Estimated by a model fitted to DFT

When Ta(110) (Im-3m) on a GdSb(100) (Fm-3m) substrate is calculated with estimated r2SCAN+rVV10, the W_sep is 3 J/m2.

When NiAs(10-10) (P6_3/mmc) on a Mg3P2O8(011) (P2_1/c) substrate is calculated with estimated r2SCAN+rVV10 (remark: this method failed a lab check: work of separation), the W_sep is 0.4 J/m2.

We ran estimated r2SCAN+rVV10 on Fm-3m La(111) on Fm-3m InTe(100) and found that its W_sep is 2 J/m2.

We ran estimated r2SCAN+rVV10 on a Ca(111) coating on Ni2Si(101) (remark: this method has passed no lab check, and failed one on pairs that react) and found that its W_sep is 2.6 J/m2.

We ran estimated r2SCAN+rVV10 on Pm-3m Ti3AlC(100) on Cmcm V2B3(111) and found that its W_sep is 3.9 J/m2.

When ZrGe(001) (Pnma) on a VTc(110) (Pm-3m) substrate is calculated with estimated r2SCAN+rVV10, the W_sep is 3.5 J/m2.

When Pt3Si(110) (C2/m) on a NbRh3(110) (Pm-3m) substrate is calculated with estimated r2SCAN+rVV10, the W_sep is 4.4 J/m2.

When VTc(110) (Pm-3m) on a SiO2(10-11) (P3_221) substrate is calculated with estimated r2SCAN+rVV10 (remark: this method failed a lab check: work of separation), the W_sep is 2.6 J/m2.

We ran estimated r2SCAN+rVV10 on Na(110) (Im-3m) on a CoPt(100) (P4/mmm) substrate and found that its W_sep is 2.1 J/m2.

When TaO2(100) (P4_2/mnm) on a MgTi2O5(001) (Cmcm) substrate is calculated with estimated r2SCAN+rVV10 (remark: this method failed a lab check: work of separation), the W_sep is 1.9 J/m2.

We ran estimated r2SCAN+rVV10 on a Ca(111) coating on RuO2(110) (remark: this method has passed no lab check, and failed one on pairs that react) and found that its W_sep is 4 J/m2.

We ran estimated r2SCAN+rVV10 on RuAl(100) (Pm-3m) on a Cu2SnS3(010) (Cc) substrate (remark: this method failed a lab check: work of separation) and found that its W_sep is 3.7 J/m2.

We ran estimated r2SCAN+rVV10 on Pm-3m LaSn3(100) on Pm-3m Ti3AlC(100) and found that its W_sep is 2.3 J/m2.

When CoAl(110) on LaGaO3(010) (orthorhombic perovskite structure) is calculated with estimated r2SCAN+rVV10 (remark: this method failed a lab check: a work of adhesion's change between two substrates), the W_sep is 2.3 J/m2.

We ran estimated r2SCAN+rVV10 on Ni3N(10-11) (P6_322) on a GeO2(100) (P4_2/mnm) substrate (remark: this method failed a lab check: work of separation) and found that its W_sep is 1.8 J/m2.

When MgNb2O6(100) (Pbcn) on a Ca2GeO4(010) (Pnma) substrate is calculated with estimated r2SCAN+rVV10, the W_sep is 1.8 J/m2.

When Pnma YCrO3(110) on R-3m LiRhO2(0001) is calculated with estimated r2SCAN+rVV10, the W_sep is 1.3 J/m2.

When ZrNi3(10-10) (P6_3/mmc) on a BaCO3(100) (Pnma) substrate is calculated with estimated r2SCAN+rVV10 (remark: this method failed a lab check: work of separation), the W_sep is 1 J/m2.

We ran estimated r2SCAN+rVV10 on P42/mnm IrO2(101) on Fm-3m Li3Sb(111) (remark: this method failed a lab check: work of separation) and found that its W_sep is 1.8 J/m2.

When P4/nmm HfSiS(001) on Fm-3m ThSe(100) is calculated with estimated r2SCAN+rVV10, the W_sep is 0.9 J/m2.

When NdPt2(100) (Fd-3m) on a Ta3S2(010) (Aem2) substrate is calculated with estimated r2SCAN+rVV10, the W_sep is 1.5 J/m2.

We ran estimated r2SCAN+rVV10 on Cu3Al(001) (Pmmn) on a Ni3P(110) (I-4) substrate and found that its W_sep is 2.8 J/m2.

We ran estimated r2SCAN+rVV10 on BaSnO3(110) (Pm-3m) on an As2S3(010) (P2_1/c) substrate and found that its W_sep is 0.7 J/m2.

When Mo5Si3(101) (I4/mcm) on a CoPt(001) (P4/mmm) substrate is calculated with estimated r2SCAN+rVV10, the W_sep is 4.4 J/m2.

When Pd3S(110) (Cmcm) on a Mn2Au(001) (I4/mmm) substrate is calculated with estimated r2SCAN+rVV10, the W_sep is 3.4 J/m2.

When Mo3Si(100) (Pm-3n) on a MgWO4(110) (P2/c) substrate is calculated with estimated r2SCAN+rVV10 (remark: this method failed a lab check: work of separation), the W_sep is 1.8 J/m2.

We ran estimated r2SCAN+rVV10 on Re(0001) (P6_3/mmc) on a Na2S(111) (Fm-3m) substrate (remark: this method failed a lab check: work of separation) and found that its W_sep is 0.6 J/m2.

We ran estimated r2SCAN+rVV10 on VN(100) (Fm-3m) on a NiB(010) (Cmcm) substrate and found that its W_sep is 2.7 J/m2.

When P63/mmc NbSe2(0001) on Pnma IrGe(001) is calculated with estimated r2SCAN+rVV10, the W_sep is 1.1 J/m2.

We ran estimated r2SCAN+rVV10 on I41/amd YSi2(101) on P63/mmc Li3As(0001) (remark: this method failed a lab check: work of separation) and found that its W_sep is 1.1 J/m2.

We ran estimated r2SCAN+rVV10 on HfB2(10-11) (P6/mmm) on a ThN(110) (Fm-3m) substrate and found that its W_sep is 2.5 J/m2.

We ran estimated r2SCAN+rVV10 on AgBr(100) (Fm-3m) on a CdS(100) (F-43m) substrate and found that its W_sep is 0.8 J/m2.